Machine-learning estimates, not calculations

formula; theory; remark; work of separation [J/m²]
cubic ZnS(110)/HgCdTe₂(112) [zincblende (110)] interface; surrogate r2SCAN+rVV10; -; 0.3
FeAl₆(111)/Au(110) interface; surrogate r2SCAN+rVV10; -; 2.86
Fm-3m CaS(100) on P63mc CdS(10-10); surrogate r2SCAN+rVV10; -; 0.55
BiAlO₃(11-20)/AlN(10-10) interface; surrogate r2SCAN+rVV10; -; 2.53
MgWO₄(010)/Al₄CO₄(110) interface; surrogate r2SCAN+rVV10; -; 1.54
film of Ta(110) on rock salt-type NaF(110); surrogate r2SCAN+rVV10; this method failed a lab check: a work of adhesion's change between two substrates; 1.02
ZrAl₃(101)/NiAl(110) interface; surrogate r2SCAN+rVV10; -; 2.8
MnPt(001)/MgSe₂(100) interface; surrogate r2SCAN+rVV10; this method failed a lab check: work of separation; 2.11
P63/mmc Er(10-11) on I4/mmm Na2HgO2(001); surrogate r2SCAN+rVV10; this method failed a lab check: work of separation; 2.86
I-42d CdSiAs2(110) on I-42d ZnGeAs2(110); surrogate r2SCAN+rVV10; -; 1.5
TiAl₃(101)/Ni₂Si(001) interface; surrogate r2SCAN+rVV10; -; 4.51
P63/mmc Be(0001) on F-43m AlP(111)B; surrogate r2SCAN+rVV10; this method failed a lab check: work of separation; 1.46
P63/mmc NbSe2(0001) on Fm-3m BaO(100); surrogate r2SCAN+rVV10; this method failed a lab check: work of separation; 0.58
Ba(110) on GeO2(101) (rutile structure); surrogate r2SCAN+rVV10; this method failed a lab check: a work of adhesion's change between two substrates; 2.73
I4/mmm HfH2(112) on P-4m2 InGaP2(100) [zincblende (110)]; surrogate r2SCAN+rVV10; this method failed a lab check: work of separation; 1.78
Fe(100)/BaWO₄(001) interface; surrogate r2SCAN+rVV10; this method failed a lab check: work of separation; 0.98
TaSi₂(10-11)/Cu₃Au(100) interface; surrogate r2SCAN+rVV10; -; 3.41
film of Sc(0001) on Zr-terminated 211 MAX-type Zr₂SnC(0001); surrogate r2SCAN+rVV10; this method has passed no lab check, and failed one on pairs that react; 3.03
Cu₃Al(100)/K₂S(111) interface; surrogate r2SCAN+rVV10; this method failed a lab check: work of separation; 0.4
TaO₂(101)/AlGaN₂(100) [wurtzite (11-20)] interface; surrogate r2SCAN+rVV10; this method failed a lab check: work of separation; 3.15
P42/mnm Ti2N(110) on P212121 BaSiO3(001); surrogate r2SCAN+rVV10; this method failed a lab check: work of separation; 1.15
SnTe(100)/GaSb(100) interface; surrogate r2SCAN+rVV10; -; 0.73
Nb₅Ge₃(101)/BaMoO₃(111) interface; surrogate r2SCAN+rVV10; -; 3.36
hexagonal MoTe₂(0001)/InGaSb₂(001) [zincblende (100)] interface; surrogate r2SCAN+rVV10; -; 0.32
FeSn(0001)/HfS₃(001) interface; surrogate r2SCAN+rVV10; this method failed a lab check: work of separation; 1.33
Im-3m Ir3Ge7(100) on Fd-3m ZrW2(100); surrogate r2SCAN+rVV10; -; 4.14
Sn(100)/IrAs₃(110) interface; surrogate r2SCAN+rVV10; this method failed a lab check: work of separation; 1.63
Sc₃InN(110)/cubic TaN(100) interface; surrogate r2SCAN+rVV10; -; 1.97
ScB₁₂(111)/cubic C(111) interface; surrogate r2SCAN+rVV10; this method failed a lab check: work of separation; 7.05
V₃Sn(110)/orthorhombic perovskite BaTiO₃(010) interface; surrogate r2SCAN+rVV10; this method failed a lab check: work of separation; 2.47
Cr(110) on C(001) (diamond structure); surrogate r2SCAN+rVV10; this method failed its lab check; 3.88
Pm-3m RbGeI3(100) on Fm-3m LiBr(100); surrogate r2SCAN+rVV10; -; 0.18